Estimates for ideal, clean interfaces

Task: estimate the ML-estimated r2SCAN+rVV10 result for Pm-3m HoTl(111) on Pm-3m YZn(110).
Answer: work of separation 2 J/m²

Task: estimate the ML-estimated r2SCAN+rVV10 result for platinum(001) deposited on Ca-terminated calcium titanate (010) (remark: this method failed a lab check: a work of adhesion's change between two substrates).
Answer: work of separation 1.3 J/m²

Task: estimate the ML-estimated r2SCAN+rVV10 result for I4/mmm SrGa4(103) on Pnma PtSi(011).
Answer: work of separation 1.9 J/m²

Q: What does ML-estimated r2SCAN+rVV10 give for I4mm BaSrTi2O6(110) [perovskite (100)] on R-3 La4Ti3O12(10-14)?
A: The work of separation is 1.5 J/m².

Task: estimate the ML-estimated r2SCAN+rVV10 result for tetragonal Y2BiO2(101)/hexagonal praseodymium bromide (10-10) (remark: this method failed a lab check: work of separation).
Answer: work of separation 0.6 J/m²

Q: What does ML-estimated r2SCAN+rVV10 give for cubic TbHg(100)/tetragonal tin(110)?
A: The work of separation is 2.4 J/m².

Q: What does ML-estimated r2SCAN+rVV10 give for cubic Nb3Pt(111)/hexagonal lanthanum fluoride selenide (0001) (remark: this method failed a lab check: work of separation)?
A: The work of separation is 1.4 J/m².

Task: estimate the ML-estimated r2SCAN+rVV10 result for orthorhombic aluminum titanate (010)/trigonal MgBe2N2(10-11).
Answer: work of separation 0.9 J/m²